Estimates, from a fitted model

For each compound: ML-estimated heat of formation [eV/atom]; ML-estimated Debye temperature [K]; ML-estimated thermal conductivity [W/(m K)]
SiNi₄ = -0.37 420 26.2
SrH₄S₂Cl₂ = -1.05 240 1.12
BaSO3 (P21/m) = -2.48 290 2.41
CuPbO2 = -0.95 240 3.34
AsSrF₇ (P-1) = -2.94 290 1.43
WF = -0.88 230 15.1
TaC₀.₉₁₆₃B₀.₀₇₉₇ = -0.72 570 31.8
YF (Pnma) = -2.86 360 4.03
Mn₀.₃₄₅₁Cr₀.₁₄₇₉Fe₂.₄₇₃O₄ = -1.78 530 6.5
AlRh₂ (Fd-3m) = -0.65 370 21.6
Tm₄Fe₆Sn₂₃ = -0.26 250 9.4
ScNi₂N = -0.87 460 22.9
HoClSe = -2.32 200 2.74
Lu3Pd4 = -0.97 210 21.5
MoPb₂S₅ (C2/m) = -0.52 170 0.94
Ni₂Pt₇ = -0.04 280 57